Machine-learning estimates, not calculations

AlN, Re at the Al position paired with the Al vacancy; estimated HSE06 hybrid DFT; pair binding energy (positive means attraction) for Re_Al^• + V_Al′′ → (Re_Al–V_Al)′ 2.81 eV
wurtzite ZnO in P63mc, I on O's site next to interstitial Zn; ML-predicted HSE06 hybrid DFT (remark: shallow levels aren't counted); transition level ε(+2/+1) measured from the VBM 2.39 eV